{"compound": "C2/m Ni3Sn4(100) on Fd-3m Si(100), fit 4", "method": "ML-r2SCAN+rVV10", "remark": "this method failed a lab check", "separation work [J/m^2]": 2.84}
{"compound": "RuP₂ (010) grown on ZnTe (111)A, lattice match 4", "method": "ML-r2SCAN+rVV10", "remark": "this method failed a lab check", "separation work [J/m^2]": 0.90}
{"compound": "NaBr (100) grown on RbNdS₂ (101̄4), lattice match 2", "method": "ML-r2SCAN+rVV10", "remark": "this method failed a lab check", "separation work [J/m^2]": 0.41}
{"compound": "MgS (100) grown on SiO₂ (110) [I4̄2d]", "method": "ML-r2SCAN+rVV10", "remark": "this method failed a lab check", "separation work [J/m^2]": 1.40}
{"compound": "MgTe₂O₅ (010) grown on PdSe₂ (001)", "method": "ML-r2SCAN+rVV10", "remark": "this method failed a lab check", "separation work [J/m^2]": 0.31}
{"compound": "PtSi (011) grown on CuAl (001)", "method": "ML-r2SCAN+rVV10", "remark": "this method failed a lab check", "separation work [J/m^2]": 2.68}
{"compound": "F-43m LiZnN(110) on Fm-3m MgO(100)", "method": "ML-r2SCAN+rVV10", "remark": "this method failed a lab check", "separation work [J/m^2]": 1.16}
{"compound": "P63/mmc Tm(0001) on Pnma LaYO3(100)", "method": "ML-r2SCAN+rVV10", "remark": "this method failed a lab check", "separation work [J/m^2]": 1.90}
{"compound": "Y₂O₃ (110) grown on Ag₅BiSe₄ (110) [Cmc2₁]", "method": "ML-r2SCAN+rVV10", "remark": "this method failed a lab check", "separation work [J/m^2]": 0.79}
{"compound": "ferroelectric orthorhombic HfO₂ (100) grown on GdScO₃ (001)", "method": "ML-r2SCAN+rVV10", "remark": "this method failed a lab check", "separation work [J/m^2]": 3.11}
{"compound": "YAg (111) grown on ScPtSb (110)", "method": "ML-r2SCAN+rVV10", "remark": "this method failed a lab check", "separation work [J/m^2]": 2.25}
{"compound": "SnS₂ (0001) grown on Na₃AgO₂ (001)", "method": "ML-r2SCAN+rVV10", "remark": "this method failed a lab check", "separation work [J/m^2]": 0.55}
{"compound": "SrAg₅ (101̄0) grown on LaCu₂ (101̄1)", "method": "ML-r2SCAN+rVV10", "remark": "this method failed a lab check", "separation work [J/m^2]": 1.95}
{"compound": "Pm-3m YPt3(110) on Pnma SrSnO3(101), fit 2", "method": "ML-r2SCAN+rVV10", "remark": "this method failed a lab check", "separation work [J/m^2]": 2.52}
{"compound": "TmOI (001) grown on Ba₂PdF₆ (100), lattice match 2", "method": "ML-r2SCAN+rVV10", "remark": "this method failed a lab check", "separation work [J/m^2]": 0.25}
{"compound": "PrCd (110) grown on SiO₂ (101) [P4₁2₁2]", "method": "ML-r2SCAN+rVV10", "remark": "this method failed a lab check", "separation work [J/m^2]": 2.66}
{"compound": "P42/nmc HfO2(100) on P4/nmm SrTiN2(001)", "method": "ML-r2SCAN+rVV10", "remark": "this method failed a lab check", "separation work [J/m^2]": 1.68}
{"compound": "Cs₂O (0001) grown on Ge (110)", "method": "ML-r2SCAN+rVV10", "remark": "this method failed a lab check", "separation work [J/m^2]": 0.53}
{"compound": "ZnSnAs₂ (100) grown on Bi₂TeO₆ (110)", "method": "ML-r2SCAN+rVV10", "remark": "this method failed a lab check", "separation work [J/m^2]": 1.30}
{"compound": "Sr₂PdO₃ (001) grown on BaTe (100)", "method": "ML-r2SCAN+rVV10", "remark": "this method failed a lab check", "separation work [J/m^2]": 0.52}
{"compound": "ZrN (100) grown on MgCN₂ (011̄2)", "method": "ML-r2SCAN+rVV10", "remark": "this method failed a lab check", "separation work [J/m^2]": 0.74}
{"compound": "Fm-3m RbCl(110) on I-4 Cu2ZnSnS4(001)", "method": "ML-r2SCAN+rVV10", "remark": "this method failed a lab check", "separation work [J/m^2]": 0.48}
{"compound": "Fm-3m Rb2S(110) on Pnnm RuSb2(110)", "method": "ML-r2SCAN+rVV10", "remark": "this method failed a lab check", "separation work [J/m^2]": 0.62}
{"compound": "CaZnF₄ (001) grown on WS₂ (0001)", "method": "ML-r2SCAN+rVV10", "remark": "this method failed a lab check", "separation work [J/m^2]": 0.27}